* Mn2Ga3SiAg4Sn2Pd12 (R-3m): ML-r2SCAN ε2^inter(1.25 eV) 17.5
* InAgBi (C2/m): ML-r2SCAN ε2^inter(1.25 eV) 47.3
* O3AgGe4 (R3): ML-r2SCAN ε2^inter(1.25 eV) 11.0
* monoclinic Ba₂Zn₂Ga (C2/m, no. 12): ML-r2SCAN ε2^inter(1.25 eV) 22.2
* rhombohedral Ca₂Pd₆PtP (R3̄m, no. 166): ML-r2SCAN ε2^inter(1.25 eV) 24.0
* tetragonal La₂AlIr₄Sn₃ (P4̄m2, no. 115): ML-r2SCAN ε2^inter(1.25 eV) 22.1
* orthorhombic SrAu₄Sn₂ (Cmmm, no. 65): ML-r2SCAN ε2^inter(1.25 eV) 19.3
* orthorhombic La₄BePd (Cmmm, no. 65): ML-r2SCAN ε2^inter(1.25 eV) 33.9
* orthorhombic Mn₂Au₂In (Imma, no. 74): ML-r2SCAN ε2^inter(1.25 eV) 24.1
* Eu2NiSb4Pd2Pt4 (C2/m): ML-r2SCAN ε2^inter(1.25 eV) 23.1
* trigonal Ta₁₂NbRh₂W (P3m1, no. 156): ML-r2SCAN ε2^inter(1.25 eV) 44.4
* orthorhombic Y₃Al₄Zn₆PtAu (Immm, no. 71): ML-r2SCAN ε2^inter(1.25 eV) 25.1
* monoclinic Sr₂Pd₆InTe (C2/m, no. 12): ML-r²SCAN+rVV10 ε2^inter(1.25 eV) 19.8
* orthorhombic NiY₂Al₆ (Immm, no. 71): ML-r2SCAN ε2^inter(1.25 eV) 27.9
* CrNiRh2 (P4/mmm): ML-r2SCAN ε2^inter(1.25 eV) 40.6
* orthorhombic SnPtCuCa (Pmmm, no. 47): ML-r2SCAN ε2^inter(1.25 eV) 18.9
* tetragonal AlZr₄Ga₅ (I4/m, no. 87): ML-r2SCAN ε2^inter(1.25 eV) 24.3
* monoclinic YLiMn₃ (P2₁/m, no. 11): ML-r2SCAN ε2^inter(1.25 eV) 28.0
* La5Rh2Ge5 (C2/m): ML-r2SCAN ε2^inter(1.25 eV) 25.3
* cubic Rh₂ZnTe (Fm3̄m, no. 225): ML-r2SCAN ε2^inter(1.25 eV) 16.4
* orthorhombic Rh₂Al (Pnma, no. 62): ML-r2SCAN ε2^inter(1.25 eV) 46.8
* hexagonal Zr₃Cr₈Te₆Mo₂Ru₄ (P6̄m2, no. 187): ML-r2SCAN ε2^inter(1.25 eV) 27.7
* hexagonal Mg₆YGa₂ (P6̄2m, no. 189): ML-r2SCAN ε2^inter(1.25 eV) 44.3
* rhombohedral Sc₄AcRhIr₂ (R3̄m, no. 166): ML-r2SCAN ε2^inter(1.25 eV) 31.4